Machine-learning estimates for known or invented materials (not calculations).

Within ML-r²SCAN + SOC, C₆H₁₈BrN₃O₇S (space group P31c) is found to have a valence spin splitting coefficient α of 0.0762 eV Å.
HgLiI₃ (space group Cmc2₁) was studied in ML-r²SCAN + SOC, where its valence spin splitting coefficient α equals 0.1065 eV Å.